formula	symmetry	case	theory	remark	result
orthorhombic Ca3Rh4Sb4	Immm	-	ML-r2SCAN+rVV10	-	E_f -0.8 eV atom⁻¹
rhombohedral La2Co15Ir2 (11-20) surface	R-3m	-	ML-r²SCAN	-	ΔE_ads(CO) at the r²SCAN level -2.4 eV
rhombohedral P2TeS6	R3	Cl_S defect, in the growth that favours it most	ML-r2SCAN+rVV10 with HSE06 band edges	further charges may be stable	E_form (E_F at midgap) 0.9 eV
AlxGa1−xAs (x = 0.8125)/GaAs heterojunction, (110) orientation, at the in-plane lattice constant of GaP	-	-	ML-HSE06 with spin–orbit coupling	this method failed a lab check	CBO (GaAs − Al0.8125Ga0.1875As) 0.3 eV